Rough figures, taken from calculations and perturbed at random

When a complex of F on the O site and P on the Si site in quartz (SiO2) (P3_221) is calculated with approximate DFT-HSE06, the transition level above valence band (0/-2) is 6.83 eV.
We ran approximate DFT-HSE06 on a complex of Al on the Zr site and Ti on the Hf site in HfZrO4 (Pc) (ordered alloy structure) and found that its transition level above valence band (0/-1) is 0.89 eV.
When a complex of P on the C site and a C vacancy defect in 4H-SiC is calculated with approximate DFT-HSE06, the transition level above valence band (+2/+1) is 0.58 eV.
When a complex of Ge on the Zr site and Y on the Zr site in m-ZrO2 is calculated with approximate DFT-HSE06, the transition level above valence band (-1/-3) is 3.53 eV.